## Cs2NiO2 (space group I4/mmm), at 300 K
ML-r2SCAN+U results
κL at 100 nm grain size: 1.28 W/m-K

## SrVO(LuO4) (space group P212121), at 300 K
ML-r2SCAN meta-GGA results
κL at 100 nm grain size: 1.63 W/m-K

## cubic Ba₂AgScO₆ (space group No. 225), at 300 K
ML-r2SCAN meta-GGA results
κL at 100 nm grain size: 4.5 W/m-K

## Na4Al3Hf3O12Br (space group P-43n), at 300 K
ML-r2SCAN meta-GGA results
κL at 100 nm grain size: 1.90 W/m-K